Machine-learning estimates, not calculations

Within ML-predicted HSE06, the S–C complex (S_O–C_O) in bixbyite indium(III) oxide (Ia-3, no. 206) (remark: shallow levels aren't counted) is found to have an E(6+/4+) - E_VBM of 1.19 eV.
The vacancy–Te complex (Va_O–Te_O) in B4 zinc oxide was studied in surrogate HSE06 (remark: shallow levels aren't counted), where its E(2+/0) - E_VBM equals 1.63 eV.
Within estimated HSE06, the Lu–Ca complex (Lu_Hf–Ca_Hf) in polar orthorhombic hafnia (Pca21, no. 29) (remark: shallow levels aren't counted) is found to have an E_CBM - E(0/−) of 5.19 eV.
Within ML-predicted HSE06, Ca on B's site next to Sn on B's site in cubic BAs (F-43m) is found to have an E_bind (> 0 is attractive) for Fermi energy at the valence band edge of 0.01 eV.
Within estimated HSE06, the Cr–S complex (Cr_i–S_Si) in diamond cubic silicon (Fd-3m, no. 227) is found to have an E_bind (> 0 is attractive) for Fermi energy at mid-gap of 0.9 eV.
Within ML-HSE06, As on B's site next to In on B's site in h-BN (P63/mmc) is found to have an E_bind (> 0 is attractive) for Fermi energy at the conduction band edge of 0.44 eV.
Cu on C's site next to Sb on Si's site in 4H-SiC (P63mc) was studied in estimated HSE06, where its E_bind (> 0 is attractive) for neutral pair from neutral constituents equals 2.85 eV.
Within ML-predicted HSE06, the Zn–Hf complex (Zn_Al–Hf_La) in rhombohedral LAO (R-3c, no. 167) (remark: shallow levels aren't counted) is found to have an E(2+/+) - E_VBM of 0.34 eV.
Ta on Ge's site next to interstitial Ni in alpha-quartz GeO2 (P3121) was studied in ML-HSE06, where its E_bind (> 0 is attractive) for Fermi energy at mid-gap equals 0.05 eV.
C on O's site next to P on O's site in hexagonal La2O3 (P-3m1) was studied in surrogate HSE06 (remark: shallow levels aren't counted), where its E(3+/+) - E_VBM equals 3 eV.
Within ML-predicted HSE06, C on O's site next to Cu on Zr's site in HfZrO4 (Pc) (an ordered alloy) (remark: shallow levels aren't counted) is found to have an E(3+/2+) - E_VBM of 2.47 eV.
Vacancy-mediated Cu diffusion on the Ga sublattice in zinc blende gallium antimonide (charge state +1) was studied in ML-estimated HSE06, where its migration barrier equals 1.44 eV.